Approximate values: calculated results with some random noise added.

The value we adopt for the approximate HSE06 energy barrier for three-dimensional migration of diffusion of fluorine-site oxygen via fluorine vacancies in orthorhombic YF3 (q=0) is about 0.01 eV.
In this work, the partitioning energy (bulk Ge minus bulk Si0.25Ge0.75) for Ge on (001)-oriented Si0.25Ge0.75 with In occupying Ge or Si lattice sites at the interface (incorporated dose: 1.59x10^14 at/cm2) (remark: the alloy is an ordered stand-in) at the approximate HSE06 level is 0.0 eV.
Property: Eb (solute–vacancy, positive = attractive); system: diffusion of tungsten-site silver via tungsten vacancies in bcc W; approximate r2SCAN value: about 0.7 eV.
In this work, the metastable (-1/0) defect level below the bottom of the conduction band for the oxygen–titanium complex (O_{i}–Ti_{Hf}) in m-HfO2 at the approximate HSE06 level is about 3.27 eV.
Evaluating the energy barrier for three-dimensional migration for diffusion of gold-site cobalt via gold vacancies in fcc Au with approximate r2SCAN gives about 0.86 eV.
Within the approximate HSE06 approximation, the highest transition state energy for dopant hopping for diffusion of zinc-site copper via zinc vacancies in zincblende ZnSe (q=-3) (remark: The guest and the vacancy have formal charges of one sign, so they may repel, and be kept together only by the definition) takes the value about 1.3 eV.
Approximate HSE06 predicts the (-2/-1) defect level below the bottom of the conduction band for P on Se's site next to a vacancy of Se in 2H-WSe2 (P63/mmc) (remark: P_Se–v_Se(-2) has its parts in two layers) to be about -0.66 eV.
The approximate r2SCAN (Ansatz, on a learned potential's structure, mesh ang: 32) functional places the E_seg per defect for the Cu Σ3(110) twist GB with substitutional S at the open site at about -0.42 eV.
The approximate r2SCAN+rVV10 with HSE06 band edges data give the n-SBH for P21/m MoTe2(001) on I4/mmm Sr4P2O(001) (remark: this method failed a lab check: a barrier's change between two metals on one substrate) as 1.37 eV.
